Estimates, from a fitted model

For each compound: ML-estimated band gap energy [eV]; ML-estimated Young's modulus [gigapascals]
Al1 Li1 O8 S2 (P-1): 8.40 80
Ca1 O3 P2 Se3: 3.49 34
Cd3PBr0.3Cl0.7O4: 3.62 67
SbS0.25O0.75I: 1.94 32
GaP0.04Cl2.96 (C2/m): 5.37 13
Bi1 Br2 Cu1 O1: 1.49 45
Sr3Bi0.901Ru0.159N0.97O0.05: 0.79 80
Sn0.07Te0.35Pb0.65Se0.93: 0.51 41
Al2 Mg1 Te4: 2.67 42
Sb2Se2.52S0.48: 1.19 36
I0.67Ag3SBr0.33: 1.00 30
Br1 Mg2 N1: 3.70 130
Ba1 Ge6 N8: 2.91 190
NbTeBr2.8Cl0.2: 1.04 26
Ir0.94Pt0.06P2: 0.94 320
MnCuC4N4: 3.69 27
Cs4 Ge1 Sb4 Se12: 1.41 22
As1 Rb1 S2: 2.41 19
Ge3Zr0.99Hf0.01O8: 5.04 250
Hf1 In6 Se11: 1.48 42
Al2 Br8 Co1: 3.57 16
Cs2ZnSe2: 3.50 22
ZnCu2Sn0.38Ge0.62S4: 1.86 90
KSbHgSe3: 1.70 27